Surrogate-model predictions

{"compound": "I-42m Cu2ZnSiTe4(110) on I-42d AgAlSe2(101)", "method": "ML-r²SCAN+rVV10", "work of separation W_sep [J/m^2]": 0.54}
{"compound": "Zn(0001) on top of thortveitite-structured Y2Si2O7(110)", "method": "ML-r²SCAN+rVV10", "remark": "this method failed a lab check: a work of adhesion's change between two substrates", "work of separation W_sep [J/m^2]": 0.67}
{"compound": "Ta(111)/ZrB12(111)", "method": "ML-r²SCAN+rVV10", "work of separation W_sep [J/m^2]": 5.72}
{"compound": "Cmc21 BaMgF4(010) on F-43m ErAuSn(110)", "method": "ML-r²SCAN+rVV10", "work of separation W_sep [J/m^2]": 0.83}
{"compound": "rock-salt NbN(100)/Ta2Si(211)", "method": "ML-r²SCAN+rVV10", "work of separation W_sep [J/m^2]": 2.82}
{"compound": "Pm-3n Cr3Si(110) on F-43m GaAs(110)", "method": "ML-r²SCAN+rVV10", "remark": "this method failed a lab check: work of separation", "work of separation W_sep [J/m^2]": 3.32}
{"compound": "TaAs(001)/Co2B(110)", "method": "ML-r²SCAN+rVV10", "work of separation W_sep [J/m^2]": 4.73}
{"compound": "Cu3Au(111) on TiSi2(111) (C54 structure)", "method": "ML-r²SCAN+rVV10", "remark": "this method has passed no lab check, and failed one on pairs that react", "work of separation W_sep [J/m^2]": 2.56}
{"compound": "YSi(001)/YSF(0001)", "method": "ML-r²SCAN+rVV10", "remark": "this method failed a lab check: work of separation", "work of separation W_sep [J/m^2]": 1.11}
{"compound": "Ta5Si3(110)/PbSe(110)", "method": "ML-r²SCAN+rVV10", "remark": "this method failed a lab check: work of separation", "work of separation W_sep [J/m^2]": 2.36}
{"compound": "Fm-3m ScSe(100) on F-43m BeTe(110)", "method": "ML-r²SCAN+rVV10", "remark": "this method failed a lab check: work of separation", "work of separation W_sep [J/m^2]": 0.5}
{"compound": "SrPd5(10-10)/cubic C(100)", "method": "ML-r²SCAN+rVV10", "remark": "this method failed a lab check: work of separation", "work of separation W_sep [J/m^2]": 3.5}
{"compound": "Ta5Si3(110)/Ag2BaGeS4(100)", "method": "ML-r²SCAN+rVV10", "remark": "this method failed a lab check: work of separation", "work of separation W_sep [J/m^2]": 2.41}
{"compound": "Pm-3m HoTl(100) on Pnma TaVO5(100)", "method": "ML-r²SCAN+rVV10", "remark": "this method failed a lab check: work of separation", "work of separation W_sep [J/m^2]": 2.64}
{"compound": "Ta5Si3(211)/Ti(0001)", "method": "ML-r²SCAN+rVV10", "work of separation W_sep [J/m^2]": 4.53}
{"compound": "Sc3InN(110)/MgCu2(100)", "method": "ML-r²SCAN+rVV10", "work of separation W_sep [J/m^2]": 2.48}
{"compound": "Ta3AlC2(0001)/AgInS2(110)", "method": "ML-r²SCAN+rVV10", "remark": "this method failed a lab check: work of separation", "work of separation W_sep [J/m^2]": 2.83}
{"compound": "CdTe(100)/ilmenite-type CaSnO3(0001)", "method": "ML-r²SCAN+rVV10", "work of separation W_sep [J/m^2]": 0.55}
{"compound": "hexagonal Co(10-10)/Hf2Si(101)", "method": "ML-r²SCAN+rVV10", "work of separation W_sep [J/m^2]": 4.2}
{"compound": "Pbcn V2C(110) on Im-3m W(110)", "method": "ML-r²SCAN+rVV10", "work of separation W_sep [J/m^2]": 5.23}
{"compound": "Ca(111)/BaAu2P4(001)", "method": "ML-r²SCAN+rVV10", "remark": "this method failed a lab check: work of separation", "work of separation W_sep [J/m^2]": 2.46}
{"compound": "Ta2Se(001)/Cu15Si4(100)", "method": "ML-r²SCAN+rVV10", "work of separation W_sep [J/m^2]": 0.79}
{"compound": "Pm-3m Fe4N(111) on Fd-3m SrPd2(111)", "method": "ML-r²SCAN+rVV10", "work of separation W_sep [J/m^2]": 2.29}
{"compound": "CuS2(100)/Sb2S3(100)", "method": "ML-r²SCAN+rVV10", "remark": "this method failed a lab check: work of separation", "work of separation W_sep [J/m^2]": 0.23}
{"compound": "Al3Sc(111) on top of B-type pentoxide-structured Nb2O5(110)", "method": "ML-r²SCAN+rVV10", "remark": "this method failed a lab check: a work of adhesion's change between two substrates", "work of separation W_sep [J/m^2]": 1.63}
{"compound": "Ru(0001)/TaP(103)", "method": "ML-r²SCAN+rVV10", "work of separation W_sep [J/m^2]": 4.02}
{"compound": "ZnGeP2(100)/ZnGeN2(010)", "method": "ML-r²SCAN+rVV10", "work of separation W_sep [J/m^2]": 1.95}
{"compound": "Fe4N(110)/NdSF(001)", "method": "ML-r²SCAN+rVV10", "remark": "this method failed a lab check: work of separation", "work of separation W_sep [J/m^2]": 1.81}
{"compound": "YGe3(001)/WC(10-11)", "method": "ML-r²SCAN+rVV10", "work of separation W_sep [J/m^2]": 3.03}
{"compound": "Pm-3m TiTc(110) on P4/mmm FePd(001)", "method": "ML-r²SCAN+rVV10", "work of separation W_sep [J/m^2]": 5.09}
{"compound": "Im-3m Mo(111) on Fm-3m ScN(100)", "method": "ML-r²SCAN+rVV10", "remark": "this method failed a lab check: work of separation", "work of separation W_sep [J/m^2]": 2.2}
{"compound": "I4/mmm Pt2Si(100) on P21/m Nb2Se3(10-1)", "method": "ML-r²SCAN+rVV10", "work of separation W_sep [J/m^2]": 0.95}